Estimated by a model fitted to DFT

BAs (space group F-43m), migration of interstitial Hf, zinc-blende, charge +1; surrogate r2SCAN; kinetic barrier to long-range diffusion 2.94 eV
GaAs (space group F-43m), O interstitial [-2], zinc-blende; surrogate r2SCAN; migration energy 1.86 eV
Ga2O3 (space group C2/m), Cu migration by the vacancy mechanism, β-phase, on Ga's site, paired with a vacancy of Ga, charge -4; surrogate r2SCAN; kinetic barrier to long-range diffusion 1.93 eV
WS2, Sb(i) in charge state -1, bulk 2H; ML-HSE06; migration barrier 0.99 eV